- Y<sub>2</sub>HfAl (space group No. 225), (331) slab: ML-r2SCAN workfunction 3.29 eV
- ordered Rb<sub>0.5</sub>Na<sub>0.5</sub>LaSe<sub>1.5</sub>S<sub>0.5</sub> (space group No. 88): ML-HSE06 predicted E<sub>gap</sub> 2.88 eV
- Ti6N5 (space group C2/m), N migration by the interstitial mechanism, path: the easiest: ML-r2SCAN on a learned potential's paths migration energy 2.14 eV
- YGa/Cd<sub>2</sub>SeTe (001) interface: ML-r2SCAN specific interfacial energy -1.17 J/m^2